Compound; Functional; Density [g/cm³]
amorphous Si0.65La0.2Y0.15O0.91N0.61; an ML model of a learned potential; 4.04
amorphous Ge20Sb5Se75 (at.%); an ML model of a learned potential; 4.12
amorphous Al63Sb20Sc17 oxide; an ML model of a learned potential; 3.61
amorphous As10Sb21Se69 (at.%); an ML model of a learned potential; 4.84
amorphous Si51Y49 oxynitride with 16% N; an ML model of a learned potential; 3.97
amorphous S57Y29Ta14 oxynitride with 25% N; an ML model of a learned potential; 4.52
amorphous Ge18Sb31Se8I43 (at.%); an ML model of a learned potential; 5.45
amorphous Si25Te38Ga37; an ML model of a learned potential; 4.66
amorphous Ge17Sb26Si57; an ML model of a learned potential; 4.44
amorphous La40Si32Al16Ta12 oxide; an ML model of a learned potential; 4.95
amorphous Ge13Si5As38Te44 (at.%); an ML model of a learned potential; 5.00
amorphous GeO2–Al2O3–Sc2O3 (63 mol% GeO2, 30.8 mol% Al2O3, 6.2 mol% Sc2O3); an ML model of a learned potential; 3.39
amorphous SiO2–SrO–Sc2O3 (58 mol% SiO2, 38.3 mol% SrO, 3.6 mol% Sc2O3); an ML model of a learned potential; 3.30
amorphous Ge37Si5Sb7S51 (at.%); an ML model of a learned potential; 3.43
amorphous Ge17Si4Sb24Se55 (at.%); an ML model of a learned potential; 4.73
amorphous Sb11Ge3Se68S18; an ML model of a learned potential; 4.06
amorphous Ge0.69Y0.18Ta0.07Ti0.06O1.03N0.61; an ML model of a learned potential; 4.67
amorphous Ge7As17Te76 (at.%); an ML model of a learned potential; 5.51
amorphous SiO2–La2O3–Al2O3 (63.9 mol% SiO2, 21.8 mol% La2O3, 14.3 mol% Al2O3); an ML model of a learned potential; 3.83
amorphous S27Te73; an ML model of a learned potential; 5.17
amorphous Ge12As5Te28S55 (at.%); an ML model of a learned potential; 3.60
amorphous La0.58Si0.32Y0.1O1.21N0.3; an ML model of a learned potential; 5.26
amorphous Ge14Sb13Te55Se18; an ML model of a learned potential; 5.33
amorphous Mg53Se24Ta14Al9 oxide; an ML model of a learned potential; 4.34
amorphous Al0.83Mg0.1Ta0.07O1.09N0.29; an ML model of a learned potential; 3.53
amorphous MgO–SiO2–Al2O3 (52.7 mol% MgO, 37.4 mol% SiO2, 9.9 mol% Al2O3); an ML model of a learned potential; 2.71
amorphous As36Ge24Si13S27; an ML model of a learned potential; 3.61
amorphous Ge18Se48Te34; an ML model of a learned potential; 4.63
amorphous SiO2–Ta2O5–Al2O3 (78.8 mol% SiO2, 15.2 mol% Ta2O5, 6.1 mol% Al2O3); an ML model of a learned potential; 3.41
amorphous As89Ac11 oxide; an ML model of a learned potential; 3.90
amorphous Si86La14 oxynitride with 27% N; an ML model of a learned potential; 3.14
amorphous Al48Sc20Y20Si12 oxide; an ML model of a learned potential; 3.56